Estimates, from a fitted model

For each compound: ML-estimated c lattice parameter [nm]; ML-estimated highest Γ-point phonon frequency [cm-1]; ML-estimated Hill shear modulus [GPa]; ML-estimated melting point T_m [kelvins]
Cr3AsO0.15N0.85 (I4/mcm) is 0.84, 630, 94, 1600
Cd3Si3AgF20 (P63/m) is 0.86, 820, 19.4, 750
Na2RbSi12B3O30 (P6/mcc) is 1.18, 1400, 45.3, 1400
Mo3GdKCs2O12 (R3c) is 1.21, 940, 15.7, 1200
NiCa6N5 (P6_3/mcm) is 1.19, 750, 40.6, 1700
Sr4Mn2NiO9 (P321) is 1.07, 690, 65, 1900
NiSmLa3S7 (P6_3) is 0.81, 360, 32.6, 1800
K6SeBr4 (P4/mnc) is 1.02, 160, 8.2, 1000
FeZrBr6 (P-31c) is 1.29, 260, 8.0, 770
Sn2Cu2TiO8 (P4bm) is 0.78, 770, 75, 1700
Pb2Co (I4/mcm) is 0.60, 170, 31.7, 800
Ta2NdRbO7 (P4/mmm) is 1.68, 910, 61, 1900
MoLiO3 (R3c) is 1.14, 790, 64, 1300
NdBi2Br0.7F0.3O4 (P4/mmm) is 0.93, 550, 35.6, 1400
RbGaSe2 (R-3m) is 1.05, 280, 11.0, 1000
MnSrF6 (P4_2/mmc) is 0.63, 630, 26.0, 990
ZrAs1.272In0.318Se0.39 (P4/nmm) is 1.25, 270, 43.7, 1700
Ba0.98Mg0.02HfN2 (P4/nmm) is 0.85, 730, 44.6, 2100
LaNi2.7Ag0.3Mn2 (P6/mmm) is 0.468, 270, 40.1, 1300
Gd0.9Sm0.1Mn2Ge2 (I4/mmm) is 1.09, 290, 57, 1600
Ti2.72Ta2.28AlC4 (P6_3/mmc) is 2.30, 710, 146, 2700
LaPS4 (I4_1/acd) is 1.23, 570, 19.1, 1400
Nb2GaCu3 (P6_3/mmc) is 0.82, 330, 83, 1400
Eu1.75Sb0.25YO4Br (P4/mmm) is 1.01, 620, 40.9, 1900